Surrogate-model predictions

Fd-3m YRh2(100) on Cmc21 Ge2ON2(110)
functional: estimated r²SCAN+rVV10
remark: this method failed a lab check: work of separation
work of interfacial separation: 3.81 J m-2

trigonal Ta<sub>2</sub>C(0001) covered by hexagonal HfB<sub>2</sub>(10-11)
functional: estimated r²SCAN+rVV10
work of interfacial separation: 4.85 J m-2

trigonal Nd<sub>2</sub>O<sub>3</sub>(01-11) covered by tetragonal NbPd<sub>3</sub>(101)
functional: estimated r²SCAN+rVV10
remark: this method failed a lab check: work of separation
work of interfacial separation: 2.16 J m-2

cubic ScPt<sub>3</sub>(100) covered by hexagonal LiPd(10-10)
functional: estimated r²SCAN+rVV10
work of interfacial separation: 3.42 J m-2

rhombohedral HgIn(10-14) covered by cubic VN(100)
functional: estimated r²SCAN+rVV10
work of interfacial separation: 1 J m-2

tetragonal La<sub>2</sub>BiO<sub>2</sub>(101) covered by rhombohedral SrSn<sub>2</sub>As<sub>2</sub>(0001)
functional: estimated r²SCAN+rVV10
work of interfacial separation: 0.63 J m-2

tetragonal CuGaSe<sub>2</sub>(110) covered by cubic KBr(100)
functional: estimated r²SCAN+rVV10
work of interfacial separation: 0.21 J m-2

orthorhombic P<sub>2</sub>O<sub>5</sub>(100) covered by cubic LiAlGe(110)
functional: estimated r²SCAN+rVV10
work of interfacial separation: 0.44 J m-2

P4/mmm PdHg(110) on P63/mmc Dy(0001)
functional: estimated r²SCAN+rVV10
work of interfacial separation: 2.76 J m-2

cubic SrHg(110) covered by tetragonal RuO<sub>2</sub>(100)
functional: estimated r²SCAN+rVV10
work of interfacial separation: 2.61 J m-2

hexagonal HfB<sub>2</sub>(10-11) covered by orthorhombic Cu<sub>3</sub>Sn(021)
functional: estimated r²SCAN+rVV10
work of interfacial separation: 2.84 J m-2

Fddd TiSi2(010) on P3221 SiO2(10-10)
functional: estimated r²SCAN+rVV10
remark: this method failed a lab check: work of separation
work of interfacial separation: 2.12 J m-2

Os(0001) on LaGaO3(120) (orthorhombic perovskite structure)
functional: estimated r²SCAN+rVV10
remark: this method failed a lab check: a work of adhesion's change between two substrates
work of separation (WoS): 1.46 J m-2

cubic MgAg(110) covered by orthorhombic LaRh(010)
functional: estimated r²SCAN+rVV10
work of interfacial separation: 1.46 J m-2

cubic Cu<sub>3</sub>TaSe<sub>4</sub>(110) covered by cubic Rb<sub>2</sub>S(110)
functional: estimated r²SCAN+rVV10
work of interfacial separation: 1.15 J m-2

cubic Ar(110) covered by hexagonal NiSb(10-10)
functional: estimated r²SCAN+rVV10
remark: this method failed a lab check: work of separation
work of interfacial separation: 0.12 J m-2